ML estimates for known or invented materials

crystal	symmetry	system	functional	κL [W m-1 K-1]
BeLuRbSe3	Cmcm	at 300 K	ML-r²SCAN+rVV10	2.1
Ca2NiB2O6	P212121	at 300 K	ML-r²SCAN+U	3.4
CrScF4	C2/c	at 300 K	ML-r²SCAN+U	4
Tm2HgS4	I4/mmm	at 300 K	ML-r²SCAN+rVV10	2.5
CaTiSi2O7	C2	at 300 K	ML-r2SCAN	4
Pd3Bi2S6	P-3m1	at 300 K	ML-r2SCAN	2.3
Ca5H8OsPb	C2/c	at 300 K	ML-r2SCAN	2.3
Na6Si2MoAsS9	P-1	at 300 K	ML-r2SCAN	0.7
Ba4SF6	P42/nmc	at 300 K	ML-r2SCAN	2.8
ZnCaTiS4	Imma	at 300 K	ML-r2SCAN	2.5
AgO (argentic oxide)	P21/c	at 300 K	ML-r2SCAN	7
Sr2SiO4 (distrontium silicate)	P21/m	at 300 K	ML-r2SCAN	2.0
RuCrBaO6	P312	at 300 K	ML-r²SCAN+U	3.6
Gd3AlSrO7	Cmme	at 300 K	ML-r2SCAN	2.7
chalcopyrite lithium aluminum ditelluride	-	at 300 K	ML-r²SCAN+rVV10	7
Ta2SbRuO8	P2	at 300 K	ML-r2SCAN	4
Bi3Sr2BaNa3	Amm2	at 300 K	ML-r²SCAN+rVV10	1.6
MgMnCdBr6	P-1	at 300 K	ML-r²SCAN+U+rVV10	1.2
CoS (cobaltous sulfide)	P42/mmc	at 300 K	ML-r2SCAN	27
AgB5Se8	P-42m	at 300 K	ML-r²SCAN+rVV10	3.0
Pt2NiZnO6	Cmmm	at 300 K	ML-r²SCAN+U	25
NbHgSi2O7	C2	at 300 K	ML-r2SCAN	2.6
AlCuAgF6	C2/c	at 300 K	ML-r²SCAN+U	1.3
TaMgF7	P21/m	at 300 K	ML-r2SCAN	1.6
ZnSiF6 (zinc fluosilicate)	R-3	at 300 K	ML-r²SCAN+U	5
Pb2InNbNa4S8	Pmmn	at 300 K	ML-r²SCAN+rVV10	0.9
CoBiSbO6	P42nm	at 300 K	ML-r²SCAN+U	14
InScAg2S4	I-4	at 300 K	ML-r²SCAN+rVV10	0.6
Rb2As2S6	Immm	at 300 K	ML-r²SCAN+rVV10	0.6
Ba2Sr2YLuGe2O12	R-3	at 300 K	ML-r2SCAN	2.0
FeCuAs4S8	F-43m	at 300 K	ML-r2SCAN	1.7
BiMgHfNdO6	P3m1	at 300 K	ML-r2SCAN	2.6